Every entry in this file is a machine-learned estimate of what the listed functional would return, not a calculated or measured result. Some random noise has been added.

This section concerns silver(001) on Ta-terminated ε-TaN-structured tantalum nitride (0001) with Si at a coverage of 1.07 ML trapped beneath the film (remark: this method has passed no lab check, and failed one on pairs that react), whose separation energy per unit area (after relaxation, impurity kept on the side that minimizes the energy) in estimated r2SCAN+rVV10 is 1.8 J/m^2.
For tungsten(110) deposited over 3/4 ML of Mn on WC-terminated ditungsten carbide (110) (remark: this method has passed no lab check, and failed one on pairs that react), the work of adhesion (energy per area to part the interface into relaxed surfaces, leaving the impurity where the energy is lower) at the estimated r2SCAN+rVV10 level of theory is about 5.7 J/m^2.
The predicted dopant segregation energy (positive if the dopant prefers the semiconductor interior to every interface site) for the Pt interstitial at the boundary between germanium(110) and a film of lanthanum (remark: an idealized interface), using estimated r2SCAN meta-GGA, is about -3.3 eV.
According to estimated r2SCAN meta-GGA, the dopant segregation energy (best interface site relative to the semiconductor interior, negative if the interface is preferred) for the ZrVSi/silicon(001) interface with the H interstitial (remark: an idealized interface) equals about -1.4 eV.
Estimated HSE06 hybrid DFT puts the association energy (neutral defects, positive if bound) for a pair made of B at the Ca position and a missing F atom (B_Ca–V_F) in fluorite calcium fluoride at 0.2 eV.
The short answer is that the estimated HSE06 hybrid DFT binding energy (positive means attraction) for neutral defects for a defect pair of a C-on-O substitution and a Sn-on-Al substitution in rhombohedral lanthanum aluminium oxide (R-3c, #167) is 4.00 eV.
What does estimated HSE06 hybrid DFT give for the binding energy (positive if they attract) (between neutral defects) of the complex formed by a substitutional Ta impurity at the Ga site and a B interstitial defect (Ta_{Ga}–B_{i}) in gallium antimonide GaSb? 1.93 eV.
If estimated HSE06 hybrid DFT is used for the complex formed by Zr at an interstitial site and a Se substitutional on F in fluorite CaF₂, the resulting binding energy (positive if they attract) (between neutral defects) is 7.0 eV.
In the case of palladium(001)/Pd-terminated PdCoO2(0001) with 0.82 ML of Si between film and substrate (remark: this method has passed no lab check, and failed one on pairs that react), the work of separation (relaxed separated slabs minus the joined interface, per unit area, with the impurity on its preferred side) from estimated r2SCAN+rVV10 is 5.46 J/m^2.
Next is the Ni_i defect at the plane of contact between scandium (hcp) and germanium(001) (remark: an idealized interface), where estimated r2SCAN meta-GGA puts the best-site segregation energy (interface minus semiconductor interior) at about -0.90 eV.
For silver(001)/PdCoO2(01-12) with B impurities at 1.4e15 cm⁻² between film and substrate (remark: not checked against measurements), the relaxed work of separation (cost per unit area of detaching the film, with the impurity on the more favourable face) expected from estimated r2SCAN meta-GGA is 1.27 J/m^2.
This section concerns diamond-cubic Ge (Fd-3m) containing Fe at an interstitial site attached to the vacancy-centred Ga4V cluster (remark: all defects neutral), whose interstitial trapping energy in estimated HSE06 hybrid DFT is about 2.59 eV.
The association energy (isolated defects minus complex) for neutral pair from neutral constituents that estimated HSE06 hybrid DFT assigns to the Mg-Y pair (MgSi–YSi) in zinc-blende SiGe (an ordered alloy) is 0.6 eV.
